Estimated by a model fitted to DFT

Crystal  System  Method  Migration energy [eV]
Ga2O3  interstitial As atoms in the +1 charge state, β-phase  ML-r2SCAN  0.48